At the ML-r2SCAN+rVV10 level, C0.53N0.47 glass (2.772 g/cm3) (remark: a learned potential made the glass) shows a Young's modulus of 409 GPa.
According to ML-HSE06 + spin-orbit coupling, Ge0.875Sn0.125/Si0.1875Ge0.8125 on Si0.46875Ge0.53125(110) (remark: this method failed a lab check) has a VBO (Ge0.875Sn0.125 − Si0.1875Ge0.8125) of 0.48 eV.
According to ML-r2SCAN meta-GGA, CaSr2Pt3 [P4/mmm] has an elastic shear modulus of 27.8 GPa.
According to ML-r2SCAN meta-GGA, a film of NiGa on AlGaN2(0001) has an interface energy E_int of 1.45 J/m².
According to ML-r2SCAN+rVV10, Ti0.78Bi0.13Ta0.09O1.98 glass (remark: a learned potential made the glass) has a formation energy per atom (E_form) of -3.07 eV per atom.
According to ML-r2SCAN and r2SCAN+rVV10, C25H25BrO5 [P1] has a high-frequency dielectric constant of 2.79.
At the ML-r2SCAN with hybrid band edges level, amorphous Mg0.8Ba0.2O1.6In0.4 on a 4H-SiC substrate (remark: a learned potential made the glass; this method failed a lab check) shows a CBO (Mg0.8Ba0.2O1.6In0.4 − 4H-SiC) of -1.27 eV.
According to ML-r2SCAN meta-GGA, Y3Mn4Si12 [Cmce] has a ΔE_f of -0.40 eV per atom.